ML-r2SCAN meta-GGA gives Na4Pa3MnW2O17 (space group P-1) a shear modulus μ of 55 GPa.
ML-r2SCAN+rVV10 predicts that Y₆C₃TeS₂ (space group C2/m) has a shear modulus μ of 73 GPa.
ML-r2SCAN meta-GGA gives NiMo3S4 (space group R3m) a shear modulus μ of 45.2 GPa.
ML-r2SCAN meta-GGA predicts that AuRb₈CsO (space group Cmcm) has a shear modulus μ of 3.60 GPa.
ML-r2SCAN+U predicts that W₄Er₂Sc₂LiO₁₆ (space group P1) has a shear modulus μ of 70 GPa.
ML-r2SCAN meta-GGA predicts that Sc₉Hf₂Co₃ (space group P6₃/mmc) has a shear modulus μ of 35.6 GPa.
ML-r2SCAN meta-GGA predicts that MnLiSb₂ (space group P3̄m1) has a shear modulus μ of 21.1 GPa.
ML-r2SCAN meta-GGA gives Zn₂GeS₄ (space group Pmn2₁) a shear modulus μ of 27.5 GPa.
ML-r2SCAN meta-GGA gives Sc₃TiZr₂ (space group R3̄m) a shear modulus μ of 40.5 GPa.
ML-DFT (PBEsol) gives ZnLa₂P₄ (space group I4/m) a shear modulus μ of 40.6 GPa.
ML-r2SCAN meta-GGA predicts that Ir₂FeMn₃ (space group I4/mmm) has a shear modulus μ of 100 GPa.
ML-r2SCAN meta-GGA predicts that GaBa₆Ge₉Se₃ (space group Ccc2) has a shear modulus μ of 21.2 GPa.